Neither calculated nor measured, every value below is a machine-learned model's estimate of what the named method would find. Some random noise has been added.

We report the ML-estimated r2SCAN segregation energy for one Hf atom in an interstitial position at the interface between NbGe2 and Si(110) (remark: an idealized interface) as about -2.9 eV.
If ML-estimated HSE06 is used for the B2C2V cluster in germanium, the resulting overall cluster binding energy (all species neutral, positive when more stable than the fully separated parts) is 0.7 eV.
In the case of a complex of the P_Si substitutional defect and Li at a site normally held by Si at nearest-neighbour separation in SiGe (F-43m), the binding energy (separated minus paired, all defects neutral) from ML-estimated HSE06 is 1.7 eV.
With ML-estimated r2SCAN+rVV10, the relaxed interfacial work of separation for In(101) deposited over C at a coverage of 1 ML on C40-type TaSi2(11-21) (remark: this method has passed no lab check, and failed one on pairs that react) is 1.47 J/m².
Going by ML-estimated HSE06, the binding energy (separated minus paired, all defects neutral) for Fe occupying one Ge site and substitutional O on the Ge site on neighbouring sites in germanium should be about 1.7 eV.
[ML-estimated r2SCAN] The bulk-to-interface transfer energy (dopant energy at the best interface site minus that in the semiconductor) for substitutional Mg on the Si site located at the Si(001)/Lu boundary (remark: an idealized interface) is -2.8 eV.
Note that the ML-estimated r2SCAN bulk-to-interface transfer energy (dopant energy at the best interface site minus that in the semiconductor) for the S-on-Ge substitution sitting between the CoSi2 film and the Ge(111) surface (remark: an idealized interface) is -1.8 eV.
The ML-estimated HSE06 number for the pair binding strength (energy by which the neutral pair lies below its separate neutral constituents) of one Y atom in place of a host Ge atom adjacent to Br on the Si sublattice in SiGe is 3.4 eV.
For reference, the ML-estimated HSE06 binding energy (drop in energy from two distant neutral defects to one neutral pair) for the 1NN complex of F occupying one Ge site with substitutional W on the Ge site in SiGe (F-43m) is about 1.59 eV.
The work of separation (relaxed, with the impurity staying on whichever surface gives the lower energy) that ML-estimated r2SCAN assigns to Mo-ended CuAl2-type Mo2B(001) coated with Mo(110), with 4.9 S atoms per square nanometre at the boundary (remark: not checked against measurements) is about 2.8 J/m².
What does ML-estimated HSE06 give for the association energy (energy released on pairing, with all species neutral) of a defect pair in Ge with an extra Nb atom between lattice sites next to a single Be atom replacing Ge? about 2.4 eV.
Result for an overlayer of CuAu(101) on tugarinovite-type WO2(100) with 1.2e15 Cl atoms per square centimetre at the buried interface (remark: this method has passed no lab check, and failed one on pairs that react), ML-estimated r2SCAN+rVV10 level, relaxed work of separation (impurity left on the energetically preferred surface): 1.9 J/m².
For reference, the ML-estimated HSE06 pair stabilization energy (energy saved by combining two neutral defects into a neutral complex) for the nearest-neighbour pair of one B atom in place of a host Hf atom and an interstitial vanadium atom in polar orthorhombic HfO2 is about 6.6 eV.
Our ML-estimated r2SCAN estimate of the interfacial work of separation for Ni(001) on fluorite-type CaF2(111) with 2.2 atoms of S per square nanometre between them (remark: not checked against measurements) is 0.05 J/m².
Our ML-estimated HSE06 estimate of the defect-pair binding energy (all species neutral, positive for attraction) for one Ru atom in place of a host W atom and a vacant W site on neighbouring sites in bulk 2H-WSe2 is 0.3 eV.
